Estimates from a network trained on simulations for possibly hypothetical materials (not simulated directly).

With ML-DFT-HSE06, we obtain for a (10-10)-oriented surface of SrBe2N2 (P-3m1) (from the bulk band edges) an IP of 2.31 eV.
With ML-DFT-r2SCAN, we obtain for V_Sr^{0} in SrIrSn2Ge (P2/c) (Sr-rich growth conditions) an E_f of 3.20 eV.